Estimates for ideal, clean interfaces

BN(0001) (P6_3/mmc) on an InF3(0001) (R-3c) substrate | surrogate r2SCAN+rVV10 | work of separation: 0.29 J m-2
I4/mmm ZrAl3(001) on P42/mnm MgF2(110) | surrogate r2SCAN+rVV10 (remark: this method failed a lab check: work of separation) | work of separation: 0.67 J m-2
Fm-3m TiN(100) on Cmcm Fe3Al2Si4(001) | surrogate r2SCAN+rVV10 | work of separation: 2.78 J m-2
SrPd5(11-21) (P6/mmm) on a Nb3Pt(110) (Pm-3n) substrate | surrogate r2SCAN+rVV10 | work of separation: 4.1 J m-2
Ir(111) on V-ended V3Si(111) (A15 structure) | surrogate r2SCAN+rVV10 (remark: this method has passed no lab check, and failed one on pairs that react) | work of separation: 5.44 J m-2
V(110)/SnO(001) stack | surrogate r2SCAN+rVV10 (remark: this method failed a lab check: a work of adhesion's change between two substrates) | work of separation: 1.56 J m-2
P63/mmc Nb2GaC(10-10) on P63mc ZnO(10-10) | surrogate r2SCAN+rVV10 (remark: this method failed a lab check: work of separation) | work of separation: 1.41 J m-2
Sr2Ta2O7(010) (Cmcm) on a CeO2(110) (Fm-3m) substrate | surrogate r2SCAN+rVV10 | work of separation: 1.93 J m-2
TiAl(001) (P4/mmm) on a SnF3(100) (Fm-3m) substrate | surrogate r2SCAN+rVV10 (remark: this method failed a lab check: work of separation) | work of separation: 3.26 J m-2
TaO2(100) (P4_2/mnm) on a Ba2CaWO6(101) (I4/m) substrate | surrogate r2SCAN+rVV10 (remark: this method failed a lab check: work of separation) | work of separation: 1.56 J m-2
Ta2N(10-10) (P-31m) on a ThN(100) (Fm-3m) substrate | surrogate r2SCAN+rVV10 | work of separation: 4.37 J m-2
Cu(110) (Fm-3m) on a RhSi(110) (P2_13) substrate | surrogate r2SCAN+rVV10 | work of separation: 3.03 J m-2
Ce(001)/YF3(010) stack | surrogate r2SCAN+rVV10 (remark: this method failed a lab check: a work of adhesion's change between two substrates) | work of separation: 0.76 J m-2
Al(100) (Fm-3m) on a ZrSe3(001) (P2_1/m) substrate | surrogate r2SCAN+rVV10 (remark: this method failed a lab check: work of separation) | work of separation: 0.68 J m-2
PtCoO2(11-20) (R-3m) on a BaO2(110) (I4/mmm) substrate | surrogate r2SCAN+rVV10 (remark: this method failed a lab check: work of separation) | work of separation: 1.45 J m-2
B6O(10-11) (R-3m) on a CaAl4O7(100) (C2/c) substrate | surrogate r2SCAN+rVV10 | work of separation: 1.57 J m-2
Ti3AlN(110) (Pm-3m) on a NiAl(110) (Pm-3m) substrate | surrogate r2SCAN+rVV10 | work of separation: 3.89 J m-2
P6/mmm YbSi2(10-11) on Fm-3m Mg2Si(111) | surrogate r2SCAN+rVV10 (remark: this method failed a lab check: work of separation) | work of separation: 0.87 J m-2
TiSi2(010) (Cmcm) on a La3TaO7(100) (Cmcm) substrate | surrogate r2SCAN+rVV10 (remark: this method failed a lab check: work of separation) | work of separation: 1.56 J m-2
W(100) (Pm-3n) on a Re(0001) (P6_3/mmc) substrate | surrogate r2SCAN+rVV10 | work of separation: 5.92 J m-2
V3B4(001) (Immm) on an InGaAs2(001) (P-4m2) [zincblende (100)] substrate | surrogate r2SCAN+rVV10 (remark: this method failed a lab check: work of separation) | work of separation: 2.64 J m-2
SiGe(110) (F-43m) on a ZrSe3(001) (P2_1/m) substrate | surrogate r2SCAN+rVV10 | work of separation: 0.5 J m-2
MnIr(110) (P4/mmm) on a V3B2(100) (P4/mbm) substrate | surrogate r2SCAN+rVV10 | work of separation: 5.2 J m-2
Fd-3m LuRh2(100) on P4/mmm FePt(100) | surrogate r2SCAN+rVV10 | work of separation: 3.88 J m-2